Estimates, from a fitted model

# ML-estimated atomic volume [Å³]; ML-estimated heat conductivity [W/(cm K)]; ML-estimated enthalpy of formation ΔH_f [eV/atom]; ML-estimated bulk modulus K [GPa]
HfCl6 = 28.3, 0.0123, -1.66, 10
SmGeRh = 19.32, 0.088, -0.97, 110
P2₁/c Ca₂HoWO₆ = 12.88, 0.0232, -3.15, 150
CsCdGeAs₂ = 29.2, 0.0107, -0.38, 27
EuTlC = 22.9, 0.0438, -0.10, 45
SrLiFeF₆ = 13.29, 0.0252, -3.25, 51
Cmm2 BaCaSi₂SnO₈ = 13.79, 0.0180, -3.04, 90
CdAg₂Ir = 16.68, 0.67, 0.10, 130
Eu₄Bi₂Te₂O₇ = 18.59, 0.0177, -2.40, 80
Ce₂Pt₂Sn = 23.8, 0.089, -1.09, 100
BaNb2V1.9As0.1O11 = 14.87, 0.0205, -2.77, 67
K5LiS4Cl2O12 = 17.62, 0.0117, -1.96, 24
EuVS₂O₈ = 12.68, 0.0282, -2.21, 51
BaLaGe = 34.2, 0.0108, -0.69, 36
C₂H₇Y₃Se = 11.87, 0.0317, -0.81, 58
H12Li2O14S2Zn = 9.24, 0.0098, -1.41, 30